Estimates, from a fitted model

# ML-estimated band gap [electronvolts]; ML-estimated bulk modulus [gigapascals]; ML-estimated Debye characteristic temperature [kelvins]; ML-estimated Young's modulus [gigapascals]; ML-estimated room-temperature thermal conductivity [W/(m K)]
AlSmBa<sub>2</sub>Se<sub>5</sub> 2.47 43.3 218 59 0.70
Zn<sub>0.1</sub>Cd<sub>2.9</sub>As<sub>2</sub> 0.27 56 189 52 1.40
B<sub>4</sub>I 2.79 92 538 177 28.9
CaC<sub>5</sub>H<sub>5</sub>N<sub>5</sub> 4.89 16.3 316 23.0 2.57
Cs<sub>0.95</sub>Rb<sub>0.05</sub>GdZnTe<sub>3</sub> 2.09 20.3 145 30.1 0.76
K<sub>2.98</sub>Tl<sub>0.02</sub>InSe<sub>3</sub> 2.56 18.3 166 21.9 0.85
GaAs0.9Bi0.1 0.82 73 311 102 8.5
KAlSe2O6 5.51 38.8 355 67 2.14
YCoSr<sub>2</sub>Se<sub>5</sub> 1.02 48.6 222 62 0.87
V0.25P0.75O2 3.18 34.1 423 67 3.51
AgAlGeS<sub>4</sub> 3.08 41.9 270 53 0.84
SmRbGeO<sub>4</sub> 5.22 76 346 92 2.15
ZnEu<sub>2</sub>N<sub>2</sub> 1.01 87 317 119 3.05
Pb<sub>2</sub>Co<sub>3</sub>Ti<sub>4</sub>Se<sub>9</sub>F<sub>11</sub> 1.12 40.4 234 54 1.12
PtSeS 0.85 49.6 225 78 15.4
AgBiSe<sub>1.176</sub>O<sub>0.024</sub>S<sub>0.4</sub>Te<sub>0.4</sub> (#225) 0.41 52 164 44.3 0.273
C2/m K4Sn5As8S24 2.00 20.9 205 31.3 1.06
Cs<sub>2</sub>SnI<sub>5.7</sub>Br<sub>0.3</sub> 1.27 10.4 99.9 13.2 0.379
Cr<sub>2</sub>Lu<sub>3</sub>Te<sub>7</sub> 0.35 45.0 182 60 1.13
TaNS (#14) 1.57 178 382 217 9.7
La0.55Sr0.45B6 1.00 171 839 338 43.3
Ni<sub>0.32</sub>Ru<sub>0.68</sub>AsBi 0.15 114 254 142 2.76
Ba<sub>3</sub>N<sub>2</sub> 0.82 36.7 164 35.7 1.12
Cu<sub>2</sub>Te<sub>0.3</sub>Ge<sub>2.7</sub>O<sub>8</sub> 2.99 82 438 115 4.38